Estimates, from a fitted model

For each compound: ML-estimated melting point [kelvins]; ML-estimated atomic volume Ω [Å³/atom]; ML-estimated energy of formation [eV/at.]; ML-estimated highest phonon frequency [wavenumbers]
I4/mmm Lu₇Mo 1571 27.6 -0.06 157
Rb4Ag12S13 832 23.2 -0.41 332
SrTaFe₃O₈ 1795 12.55 -2.37 811
HoPrO3 2449 14.73 -3.83 601
Rb₃TbI₆ 933 47.9 -1.68 149
Ba₆La₄Hf₃Te₈S₁₀ 1798 30.3 -2.03 340
Ni₇Sb₂ 1409 12.55 -0.21 258
Ba₂Al 880 43.1 -0.15 190
F4̄3m CdIn₀.₅₁Cu₂.₄₉Se₄ 1092 22.8 -0.40 224
EuAuO₃ 1536 13.83 -1.83 628
Li₂InB₂H₁₁ 427 10.48 -0.14 2509
Ba₂AsO₃N 1456 17.49 -2.17 1017
CuFeSiO₄ 1364 10.60 -2.06 937
K₉Bi₄I₃Br₁₈ 774 36.0 -1.32 178
GeIr₃ 1801 14.14 -0.18 251
CaCrGa₂ 1247 19.16 -0.32 256